Estimates from a network trained on simulations for real and hypothetical materials

We ran ML-r2SCAN on monoclinic Zn8Ge3RuS12 (C2/m, No. 12) and found that its predicted band gap is 1.03 eV.
We ran ML-r2SCAN on (Sr,Pr)Ox-inserted amorphous SiO2/HfO2 (inserted cations: 50% Sr, 50% Pr) (remark: a learned potential made the glass; this method failed a lab check; the HfO2 is largely crystalline) and found that its threshold shift is -0.937 V.
We ran ML-r2SCAN+rVV10 with HSE06 band edges on monolayer GaSe on CoSi2(111) (remark: this method failed a lab check) and found that its electron barrier is 1.76 eV.
We ran ML-r2SCAN on orthorhombic Tm4Ni13C4 (Cmmm, No. 65) and found that its bulk modulus is 175 GPa.
When Li8Si2Ge7O22 (F222) is calculated with ML-r2SCAN, the mean electron effective mass is 0.52 m_e.
When RbHTeO3 (P-1) is calculated with ML-HSE06, the predicted band gap is 4.76 eV.
We ran ML-r2SCAN+D3 on amorphous As68Se32 (remark: a learned potential made the glass) and found that its formation energy is 0.05 eV/atom.
When orthorhombic ZnCrBO4 (Pnma, No. 62) (T/K = 300) is calculated with ML-r2SCAN+U, the isotopically pure lattice thermal conductivity is 8.6 W/(m K).